Mn6Ge3Se4S8 in R3, neutral S vacancy (VS), at the S-rich extreme | ML-r2SCAN meta-GGA | defect formation energy: 1.90 eV
Y2TaIr4Ga3 in P-4m2, neutral Ir vacancy (VIr), at the Ir-rich extreme | ML-r2SCAN meta-GGA | defect formation energy: 1.86 eV